The following values are all machine-learning estimates of the named functional's results, rather than calculations or measurements. Some random noise has been added.

Method: estimated HSE06; property: association energy (energy released on pairing, with all species neutral); structure: hexagonal La2O3 with a single Al atom replacing La sitting right next to substitutional Si on the La site; value: 0.47 eV.
The predicted pair binding energy (neutral charge states, negative if unbound) for Ni at a site normally held by Si paired with interstitial Co at nearest-neighbour distance in Si (Fd-3m), using estimated HSE06, is 1.7 eV.
The total binding energy (neutral cluster relative to all its separate neutral parts, positive if bound) that estimated HSE06 assigns to a dopant-vacancy complex of composition ZnTeV in germanium is 3.1 eV.
According to estimated r2SCAN, the interfacial segregation energy (energy at the preferred interface site, taking the semiconductor interior as zero) for one Mn atom in an interstitial position at the interface that Ge(110) forms with Co (remark: an idealized interface) equals about -3.39 eV.
Q: What is the estimated HSE06 neutral binding energy (referenced to the two isolated neutral defects, positive if pairing is favoured) for the nearest-neighbour configuration of substitutional P on the O site and As substituting for Ce in CeO2? A: 6.5 eV.
Our estimated r2SCAN estimate of the interfacial dopant segregation energy for substitutional Al in the interfacial region of Nb/Si(110) (remark: an idealized interface) is -1.3 eV.
Modelling TiN(001) in contact with MgTiO3(10-14) (ilmenite structure) across an interface containing H at an areal density of 5.3 nm^-2 (remark: this method failed a lab check: a work of adhesion's change between two substrates) with estimated r2SCAN+rVV10, one finds that the interfacial work of separation is 0.60 J/m².
For Co(0001) on delafossite-type PtCoO2(01-12) with Cr at 5.8 atoms per nm² between them (remark: this method has passed no lab check, and failed one on pairs that react), the work of adhesion (energy per area to part the interface into relaxed surfaces, leaving the impurity where the energy is lower) expected from estimated r2SCAN+rVV10 is about 2.48 J/m².
In estimated r2SCAN, the segregation energy (best interface site versus semiconductor bulk, negative values favour pile-up) associated with the Bi_Ge substitutional defect placed at the CaAg-on-Ge(001) interface (remark: an idealized interface) is -1.7 eV.
We consider interstitial S attached to a complex of one vacancy and one S on adjoining lattice sites in silicon, for which the estimated HSE06 interstitial trapping energy (energy before capture minus energy after, neutral charge states throughout) is 4.6 eV.
Q: What is the estimated r2SCAN interfacial work of separation (both surfaces relaxed, impurity retained by the one that binds it more strongly) for TiAl(101) on Ti-ended Ti2SnC(0001) (211 MAX structure) with an amount of S equivalent to 0.40 ML between them (remark: not checked against measurements)? A: 1.7 J/m2.
In estimated HSE06, the binding energy (drop in energy from two distant neutral defects to one neutral pair) associated with Al occupying one Ga site adjacent to Cr at an interstitial site in zinc-blende GaP is 0.5 eV.
Note that the estimated r2SCAN interface segregation energy for the MgGa2/Ge(001) heterointerface hosting the W interstitial (remark: an idealized interface) is -2.97 eV.
With estimated HSE06, the trap binding energy (last interstitial only, all species neutral, positive if trapped) for the defect in Ge made by adding a single Cl interstitial to the Bi4V cluster is about 0.74 eV.
